# Estimates from a network trained on simulations for real and hypothetical materials (not simulated directly)

When K2MgSi17As6P2 (space group R3, No. 146) is calculated with ML-r2SCAN+rVV10, the me* is 0.43 mₑ.

We ran ML-r2SCAN on KTa3Sn2Se8O27 (space group R-3, No. 148) and found that its me* is 2.27 mₑ.

We ran ML-r2SCAN+rVV10 on Si13H15F3N2OS (space group P2_1, No. 4) and found that its me* is 2.53 mₑ.

When Lu3Sc2Al3O12 (space group Ia-3d, No. 230) is calculated with ML-r2SCAN, the me* is 0.83 mₑ.

When SnZn2Cl6 (space group C2/m, No. 12) is calculated with ML-r2SCAN+rVV10, the me* is 0.80 mₑ.

When Nb3Cr6Bi3W2O29 (space group Cc, No. 9) is calculated with ML-r2SCAN+U, the me* is 6.5 mₑ.

We ran ML-r2SCAN+rVV10 on BaCu2GeSe2S2 (space group C2, No. 5) and found that its me* is 0.39 mₑ.

We ran ML-r2SCAN+rVV10 on NaAlTeS (space group C2/c, No. 15) and found that its me* is 0.36 mₑ.